These calculated values have been blurred a little, so none is exact

{"formula": "rock-salt MgO", "case": "Ti_Mg-H_i complex", "xc": "approximate HSE06", "transition level above valence band (+2/+1) [eV]": 3.35}
{"formula": "baddeleyite-type HfO2", "case": "substitutional C on the O site and Zr at a site normally held by Hf on neighbouring sites", "xc": "approximate HSE06", "E(+3/+1) − E_VBM [eV]": 2.93}
{"formula": "HfZrO4", "sg": "Pc", "case": "single O vacancy as a nearest neighbour of one Ta atom in place of a host Hf atom, an ordered alloy", "xc": "approximate HSE06", "+1/0 thermodynamic level (from VBM) [eV]": 4.47}
{"formula": "4H-SiC", "sg": "P63mc", "case": "B substituting for Si next to Mg substituting for Si", "xc": "approximate HSE06", "remark": "B_Si–Mg_Si can rearrange into a lower defect", "transition level for -2/-3 relative to the VBM [eV]": 1.52}
{"formula": "monoclinic ZrO2", "sg": "P21/c", "case": "Ta on Zr's site next to a vacancy of Zr", "xc": "approximate HSE06", "remark": "the host may rearrange around Ta_Zr–v_Zr(+1); the host may rearrange around Ta_Zr–v_Zr(0)", "location of ε(+1/0) above the valence band edge [eV]": 1.65}
{"formula": "α-Al2O3", "sg": "R-3c", "case": "Ca on Al's site next to Ge on Al's site", "xc": "approximate HSE06", "remark": "some electrons of Ca_Al–Ge_Al(-3) may be the host's own", "thermodynamic charge transition level (-2/-3) from the valence band [eV]": 8.03}
{"formula": "bixbyite In2O3", "case": "substitutional Mo on the In site and Zr at a site normally held by In on neighbouring sites", "xc": "approximate HSE06", "+3/+2 level relative to the VBM [eV]": 1.74}